# Values estimated by a neural network for materials that may not exist

[ML-r2SCAN+rVV10] amorphous Ti45Hf24Zr23Al8 oxide (remark: a learned potential made the glass): Young's modulus = 135 GPa
[ML-r2SCAN+rVV10] amorphous C42H40Si18 (1.668 g/cm3) (remark: a learned potential made the glass): Young's modulus = 72 GPa
[ML-r2SCAN+rVV10] amorphous 43.2SiO2-43.2HfO2-13.6P2O5 (mol%) (remark: a learned potential made the glass): Young's modulus = 73 GPa
[ML-r2SCAN+rVV10] amorphous 59.9ZnO-27.4In2O3-12.7HfO2 (mol%) (remark: a learned potential made the glass): Young's modulus = 105 GPa